Estimates for ideal, clean interfaces

Formula & Method & Remark & Work of separation [J m-2] \\
\hline
film of Nb(111) on RbHoSe$_{2}$(10$\bar{1}$1) & ML-predicted r²SCAN+rVV10 & this method failed a lab check: work of separation & 1.32 \\
film of PdGa(100) on α-W(100) & ML-predicted r²SCAN+rVV10 & - & 4.02 \\
film of ScPd$_{3}$(100) on V$_{3}$B$_{4}$(110) & ML-predicted r²SCAN+rVV10 & - & 3.57 \\
film of Pt$_{2}$Si(101) on cubic GeTe(100) & ML-predicted r²SCAN+rVV10 & this method failed a lab check: work of separation & 1.33 \\
film of Pd$_{13}$Te$_{3}$(100) on Lu(0001) & ML-predicted r²SCAN+rVV10 & - & 4.31 \\
film of MnAl(001) on ZrN(100) & ML-predicted r²SCAN+rVV10 & - & 2.46 \\
film of PtS(101) on BaMg$_{2}$Bi$_{2}$(0001) & ML-predicted r²SCAN+rVV10 & - & 1.3 \\
film of AlB2-type YSi$_{2}$(11$\bar{2}$0) on WP$_{2}$(010) & ML-predicted r²SCAN+rVV10 & - & 1.13 \\
film of HfMo$_{2}$(111) on HoTl(110) & ML-predicted r²SCAN+rVV10 & - & 3.39 \\
film of SrTl(100) on La$_{2}$TiO$_{5}$(100) & ML-predicted r²SCAN+rVV10 & this method failed a lab check: work of separation & 1.03 \\
Pnma NiSi(001) on I4/mcm Ta2Si(101) & ML-predicted r²SCAN+rVV10 & - & 3.74 \\
film of CuSe$_{2}$(010) on TaB$_{2}$(10$\bar{1}$1) & ML-predicted r²SCAN+rVV10 & - & 1.25 \\
Fd-3m Bi2Ru2O7(100) on Fm-3m Pb(110) & ML-predicted r²SCAN+rVV10 & - & 1.31 \\
film of ZnSe$_{2}$(110) on LiI(100) & ML-predicted r²SCAN+rVV10 & - & 0.26 \\
P63/mmc Mg(0001) on Pnma CaSnO3(100) & ML-predicted r²SCAN+rVV10 & this method failed a lab check: work of separation & 2.37 \\
film of Pd$_{2}$Si(11$\bar{2}$1) on TaS$_{2}$(0001) & ML-predicted r²SCAN+rVV10 & - & 1.18 \\
film of ZrNi$_{3}$(10$\bar{1}$0) on Zr(0001) & ML-predicted r²SCAN+rVV10 & - & 4.5 \\
film of GaSe(0001) [P6$_{3}$/mmc] on Na$_{2}$Se(111) & ML-predicted r²SCAN+rVV10 & - & 0.21 \\
film of HfC(100) on rhombohedral Ga$_{2}$O$_{3}$(01$\bar{1}$2) & ML-predicted r²SCAN+rVV10 & this method failed a lab check: work of separation & 1.37 \\
film of Nb$_{4}$O$_{5}$(101) on NbC(100) & ML-predicted r²SCAN+rVV10 & - & 1.81 \\
film of ZrS(001) on ZrPtGe(100) & ML-predicted r²SCAN+rVV10 & - & 2.01 \\
Pm-3m LaPb3(100) on Fd-3m MgCu2(100) & ML-predicted r²SCAN+rVV10 & - & 2.04 \\
film of Cd(0001) on TiRe(100) & ML-predicted r²SCAN+rVV10 & - & 2.84 \\
Cmcm BaPd(010) on Fm-3m Mg2Sn(110) & ML-predicted r²SCAN+rVV10 & this method failed a lab check: work of separation & 0.9 \\